Estimates for ideal, clean interfaces

ML-r²SCAN+rVV10 predicts that the Pt2Si3(0001)/BaTiSi3O9(0001) interface (remark: this method failed a lab check: work of separation) has a work per unit area to separate the interface into two free surfaces of 2.1 J m⁻².

ML-r²SCAN+rVV10 gives the Pt(100)/NbIr(110) interface a work per unit area to separate the interface into two free surfaces of 6.72 J m⁻².

ML-r²SCAN+rVV10 gives Sr(001) on LiYF4(101) (scheelite structure) (remark: this method failed a lab check: a work of adhesion's change between two substrates) a reversible work per unit area to separate the interface into two free surfaces of 0.49 J m⁻².

ML-r²SCAN+rVV10 predicts that the BaAg2(011)/Bi2Al4O9(010) interface (remark: this method failed a lab check: work of separation) has a work per unit area to separate the interface into two free surfaces of 0.84 J m⁻².

ML-r²SCAN+rVV10 predicts that the V5Si3(101)/Cu3Al(100) interface has a work per unit area to separate the interface into two free surfaces of 3.38 J m⁻².

ML-r²SCAN+rVV10 predicts that the Ti2O(0001)/Ti3Al(20-21) interface has a work per unit area to separate the interface into two free surfaces of 4.45 J m⁻².

ML-r²SCAN+rVV10 gives Pm-3m Ti3InN(110) on P63/mmc AgAlO2(10-10) (remark: this method failed a lab check: work of separation) a work per unit area to separate the interface into two free surfaces of 3.37 J m⁻².

ML-r²SCAN+rVV10 predicts that the tetragonal MoO2(101)/ZrIr3(110) interface has a work per unit area to separate the interface into two free surfaces of 3.18 J m⁻².

ML-r²SCAN+rVV10 predicts that the Cu2GeTe3(121)/NiAl(111) interface has a work per unit area to separate the interface into two free surfaces of 2.18 J m⁻².

ML-r²SCAN+rVV10 gives the Au(100)/CuTe(001) interface a work per unit area to separate the interface into two free surfaces of 0.89 J m⁻².

ML-r²SCAN+rVV10 predicts that the Y3Ge5(011)/Zr(0001) interface has a work per unit area to separate the interface into two free surfaces of 3.06 J m⁻².

ML-r²SCAN+rVV10 predicts that the tetragonal YSi2(001)/ZnF2(100) interface (remark: this method failed a lab check: work of separation) has a work per unit area to separate the interface into two free surfaces of 0.55 J m⁻².

ML-r²SCAN+rVV10 gives the KErS2(0001)/ThO2(111) interface a work per unit area to separate the interface into two free surfaces of 0.25 J m⁻².

ML-r²SCAN+rVV10 predicts that the Li2Te(110)/cubic ZrO2(110) interface has a work per unit area to separate the interface into two free surfaces of 0.96 J m⁻².

ML-r²SCAN+rVV10 gives P4/mmm CoPt(001) on I4/mcm Ta2B(001) a work per unit area to separate the interface into two free surfaces of 5.21 J m⁻².

ML-r²SCAN+rVV10 gives the PdCu3(100)/tetragonal YSi2(101) interface a work per unit area to separate the interface into two free surfaces of 2.88 J m⁻².

ML-r²SCAN+rVV10 predicts that the Ti2AlC(0001)/PtSn(10-10) interface has a work per unit area to separate the interface into two free surfaces of 3.31 J m⁻².

ML-r²SCAN+rVV10 gives the Cr2AlC(10-10)/TbAs(100) interface a work per unit area to separate the interface into two free surfaces of 1.36 J m⁻².

ML-r²SCAN+rVV10 predicts that Fm-3m ScB12(110) on R-3m B6P(10-11) (remark: this method failed a lab check: work of separation) has a work per unit area to separate the interface into two free surfaces of 4.34 J m⁻².

ML-r²SCAN+rVV10 gives the HoTl(111)/CoSi2(110) interface a work per unit area to separate the interface into two free surfaces of 2.75 J m⁻².

ML-r²SCAN+rVV10 predicts that the YB12(100)/V(100) interface has a work per unit area to separate the interface into two free surfaces of 5.78 J m⁻².

ML-r²SCAN+rVV10 gives Fd-3m NdMg2(100) on Pm-3m TiTc(100) a work per unit area to separate the interface into two free surfaces of 3.59 J m⁻².

ML-r²SCAN+rVV10 gives Cr(110)/Bi2O3(010) (remark: this method failed a lab check: a work of adhesion's change between two substrates) a reversible work per unit area to separate the interface into two free surfaces of 1.65 J m⁻².

ML-r²SCAN+rVV10 gives the CsICl2(11-20)/Ge(111) interface a work per unit area to separate the interface into two free surfaces of 0.88 J m⁻².

ML-r²SCAN+rVV10 predicts that Na(110) on Al-ended Ta2AlC(0001) (211 MAX structure) (remark: this method has passed no lab check, and failed one on pairs that react) has a reversible work per unit area to separate the interface into two free surfaces of 1.16 J m⁻².

ML-r²SCAN+rVV10 gives the SrSn(001)/ZrSe2(0001) interface (remark: this method failed a lab check: work of separation) a work per unit area to separate the interface into two free surfaces of 0.71 J m⁻².

ML-r²SCAN+rVV10 gives Pnma LaRhO3(110) on F-43m GaAs(110) a work per unit area to separate the interface into two free surfaces of 1.13 J m⁻².

ML-r²SCAN+rVV10 predicts that the Cu(111)/ZrRu(100) interface has a work per unit area to separate the interface into two free surfaces of 3.51 J m⁻².

ML-r²SCAN+rVV10 gives the hexagonal Co(10-11)/Sr4As2O(001) interface (remark: this method failed a lab check: work of separation) a work per unit area to separate the interface into two free surfaces of 1.31 J m⁻².

ML-r²SCAN+rVV10 gives the Gd2BiO2(001)/NdB3O6(10-1) interface (remark: this method failed a lab check: work of separation) a work per unit area to separate the interface into two free surfaces of 1.71 J m⁻².

ML-r²SCAN+rVV10 predicts that the PdP2O6(010)/NdSe2(100) interface has a work per unit area to separate the interface into two free surfaces of 0.71 J m⁻².

ML-r²SCAN+rVV10 gives P-3m1 ZrTe2(0001) on F-43m NdPdBi(100) (remark: this method failed a lab check: work of separation) a work per unit area to separate the interface into two free surfaces of 0.79 J m⁻².